To the reader: each result here is what a machine-learned model estimates the named functional would give, not a calculation or measurement. Some random noise has been added.

For Ag in an interstitial position adjacent to Sc in an interstitial position in 3C-GaP, we find the ML-HSE binding energy (positive if they attract) (between neutral defects) to be 0.5 eV.
Property: binding energy (positive if they attract) (between neutral defects); system: P on S's site next to Pd on Zn's site in zinc-blende ZnS (F-43m); ML-HSE value: 3.93 eV.
For the Eb for neutral defects (isolated defects minus complex) for the Si–Ti complex (Si_Hf–Ti_i) in monoclinic HfO2, the ML-HSE value is 2.53 eV.
When the Te_As–P_Al center in aluminum arsenide (AlAs) is treated with ML-HSE, the binding energy (positive if they attract) (between neutral defects) is about 0.55 eV.
In the case of B on Sn's site next to interstitial vanadium in alpha-SnO (P4/nmm), the complex binding energy (neutral defects, energy cost of separating the pair) from ML-HSE is -0.2 eV.
For a single Co adatom adjacent to Te occupying one S site in ML MoS2 (remark: all defects neutral), the defect-pair binding energy at the ML-HSE level of theory is 0.3 eV.
Checked the ML-HSE association energy (neutral defects, energy cost of separating the pair) for La on Ti's site next to W on Ti's site in tetragonal SrTiO3 (I4/mcm) and got 1.17 eV.
For a system consisting of interstitial oxygen next to a missing silicon atom in zirconium orthosilicate (I4₁/amd, tetragonal), the ML-HSE binding energy (positive if they attract) (between neutral defects) is 4.8 eV.
We report the ML-HSE binding energy (positive if they attract) (between neutral defects) for Si on S's site next to interstitial Ni in 2H-MoS2 (P63/mmc) as 2.3 eV.
Property: binding energy (positive if they attract) (between neutral defects); system: an interstitial Zn atom adjacent to a Mo vacancy in 2H-MoS₂ (P6₃/mmc); ML-HSE value: 2.79 eV.
The table lists the ML-HSE pairing energy for neutral pair from neutral constituents (isolated defects minus complex) for Ba on La's site next to interstitial Sc in hexagonal La2O3 (P-3m1) as about 4.60 eV.
The ML-HSE result for the binding energy (separated minus paired, all defects neutral) of a pair of adjacent defects in ML MoSe2 comprising a vacant Se site and one Cd atom in place of a host Mo atom is about 2.59 eV.
According to ML-HSE, the binding energy (energy released when two neutral defects form a neutral pair) for a single Al adatom adjacent to a single Nb atom replacing Mo in ML MoS2 equals 2.2 eV.
For Sr on Sn's site next to interstitial W in rutile SnO2 (P42/mnm), the binding energy (positive if they attract) (between neutral defects) expected from ML-HSE is 5.1 eV.
Question: For an Au interstitial defect adjacent to a Pt substitutional on Ti in anatase O2Ti, what is the pairing energy (positive = bound) for neutral pair from neutral constituents in ML-HSE? Answer: about 0.23 eV.
For the binding energy for neutral pair from neutral constituents (positive = bound) of the Mg-Cd pair (Mg_Al–Cd_Al) in wurtzite aluminium nitride (P6₃mc), ML-HSE yields about 0.6 eV.
Going by ML-HSE, the pair dissociation energy (energy needed to split the neutral pair into isolated neutral defects) for a pair of adjacent defects in ML WSe2 comprising Na at a site normally held by W and a single Zn atom replacing W should be about 0.8 eV.
At the ML-HSE level, the neutral-pair binding energy for an adsorbed Na atom trapped at a vacant S site in ML MoS2 is about 2.0 eV.
